Surrogate-model predictions

Formula, System, Method, Equilibrium binding energy at the conduction band's bottom [eV]
silicon, Mn interstitial and substitutional C on the Si site side by side, estimated HSE06, 0.19